Machine-learning estimates, not calculations

Fm-3m Ag(100) on Immm Na2PtO2(010) was studied in estimated r2SCAN+rVV10 (remark: this method failed a lab check: work of separation), where its work of separation equals 1.12 J/m².
a film of VH2(111) on B6As(0001) was studied in estimated r2SCAN+rVV10 (remark: this method failed a lab check: work of separation), where its work of separation equals 3.04 J/m².
P6/mmm YSi2(10-11) on Fm-3m K2O(111) was studied in estimated r2SCAN+rVV10 (remark: this method failed a lab check: work of separation), where its work of separation equals 0.41 J/m².
a film of Pt3Si(10-1) on Gd3BiO3(100) was studied in estimated r2SCAN+rVV10 (remark: this method failed a lab check: work of separation), where its work of separation equals 2.17 J/m².
a film of CuAl2(110) on As2Te3(001) was studied in estimated r2SCAN+rVV10 (remark: this method failed a lab check: work of separation), where its work of separation equals 0.92 J/m².
Within estimated r2SCAN+rVV10, a film of YIr2(100) on GdScO3(100) (remark: this method failed a lab check: work of separation) is found to have a work of separation of 2.04 J/m².
Within estimated r2SCAN+rVV10, a film of ScB2(0001) on Li(100) is found to have a work of separation of 4.16 J/m².
Within estimated r2SCAN+rVV10, P-3m1 Li2CeN2(0001) on Fm-3m NaI(100) is found to have a work of separation of 0.27 J/m².
Within estimated r2SCAN+rVV10, a film of tetragonal YSi2(001) on SrHg(111) is found to have a work of separation of 1.6 J/m².
a film of Ni3P(110) on RbNdO2(0001) was studied in estimated r2SCAN+rVV10 (remark: this method failed a lab check: work of separation), where its work of separation equals 0.56 J/m².
Within estimated r2SCAN+rVV10, Pm-3m YPt3(100) on Cmcm BaPd(010) is found to have a work of separation of 2.23 J/m².
a film of CrO2(100) on LuNbO4(010) was studied in estimated r2SCAN+rVV10 (remark: this method failed a lab check: work of separation), where its work of separation equals 1.01 J/m².